Surrogate-model predictions

estimated HSE predicts that Al on Zn's site next to Ga on Se's site in zinc-blende ZnSe [F-43m] has an association energy ((Al_Zn–Ga_Se)^+ from Al_Zn^+ + Ga_Se^0, isolated defects minus complex) of 0.31 eV.
ML-HSE predicts that the Cu-Li pair (Cu_Ga–Li_Ga) in wurtzite GaN (remark: shallow levels aren't counted) has a trap level Et − Ev (2-/3-) of 1.8 eV.
estimated r²SCAN predicts that migration of the Sb interstitial in bulk 2H-S2W [No. 194] (q=+3) has a migration barrier of 1.56 eV.
surrogate HSE predicts that the Sn-Ti pair (Sn_W–Ti_W) in 2H-Se2W (remark: shallow levels aren't counted) has a trap level Et − Ev (2-/3-) of 1.25 eV.
ML-predicted HSE predicts that the F-Na pair (F_i–Na_i) in α-quartz O2Si [No. 154] has an association energy ((F_i–Na_i)^2- from F_i^- + Na_i^-, isolated defects minus complex) of -0.08 eV.
estimated HSE predicts that migration of the vanadium interstitial in cuprite Cu2O [No. 224] (q=+3) has a migration barrier of 1 eV.
estimated HSE gives the La-Sc pair (La_Hf–Sc_Hf) in HfO4Zr [No. 7] (alloy in an ordered configuration) an association energy ((La_Hf–Sc_Hf)^+ from La_Hf^+ + Sc_Hf^0, isolated defects minus complex) of 1.07 eV.
ML-HSE predicts that the Ta-Cu pair (Ta_Hf–Cu_i) in m-HfO2 (remark: shallow levels aren't counted) has a trap level Et − Ev (3+/2+) of 2.09 eV.
estimated HSE predicts that migration of the Ni interstitial in tetragonal O3SrTi [No. 140] (q=+2) has a migration barrier of 1.47 eV.
ML-HSE gives an oxygen–zirconium divacancy (V_O–V_Zr) in monoclinic O2Zr (remark: shallow levels aren't counted) a trap depth Ec − Et (2-/3-) of 0.24 eV.
ML-predicted HSE gives Sr migration by the vacancy mechanism in BAs [F-43m] (zinc-blende, on B's site, paired with a vacancy of B, charge -4) a migration barrier of 4.06 eV.
ML-estimated HSE gives the F-Mo pair (F_Te–Mo_Cd) in zincblende CdTe an association energy ((F_Te–Mo_Cd)^+ from F_Te^+ + Mo_Cd^0, isolated defects minus complex) of 0.37 eV.
ML-HSE gives the P-Mn pair (P_Ge–Mn_i) in α-quartz GeO2 (remark: shallow levels aren't counted) a trap level Et − Ev (+/0) of 4.18 eV.
surrogate r²SCAN predicts that V_C-mediated Ag_C diffusion in rocksalt CTa [No. 225] has a migration barrier of 4.04 eV.
surrogate HSE gives the Ti-Cr pair (Ti_Si–Cr_i) in beta-N4Si3 [No. 176] an association energy ((Ti_Si–Cr_i)^2- from Ti_Si^- + Cr_i^-, isolated defects minus complex) of 0.94 eV.
surrogate HSE gives the Bi-O pair (Bi_Ge–O_Si) in zincblende GeSi (alloy in an ordered configuration) an association energy (neutral defects, isolated defects minus complex) of 1.54 eV.
ML-predicted r²SCAN predicts that migration of the Ag interstitial in diamond-cubic C [No. 227] (q=-1) has a migration barrier of 4.93 eV.
ML-predicted HSE gives the As-F pair (As_Al–F_O) in rhombohedral AlLaO3 an association energy (Fermi level in the middle of the gap, isolated defects minus complex) of -0.33 eV.
ML-HSE predicts that the Mn-Cr pair (Mn_Al–Cr_i) in wurtzite AlN [No. 186] has an association energy (neutral defects, isolated defects minus complex) of 3.12 eV.
estimated HSE gives the Cl-La pair (Cl_Sb–La_Ga) in GaSb-I (remark: shallow levels aren't counted) a trap level Et − Ev (2+/+) of 0.32 eV.
ML-predicted r²SCAN predicts that migration of the Ta interstitial in fluorite-type CaF2 [No. 225] (q=+2) has a migration barrier of 2.32 eV.
ML-estimated r²SCAN gives migration of the W interstitial in zincblende AsGa [No. 216] (q=+3) a migration barrier of 1.65 eV.
ML-estimated HSE predicts that the Te-Be pair (Te_O–Be_i) in rutile O2Sn has an association energy ((Te_O–Be_i)^6+ from Te_O^4+ + Be_i^2+, isolated defects minus complex) of -1.71 eV.
ML-predicted HSE predicts that the Nb-C pair (Nb_Si–C_i) in 4H-CSi (remark: shallow levels aren't counted) has a trap level Et − Ev (3+/2+) of 0.22 eV.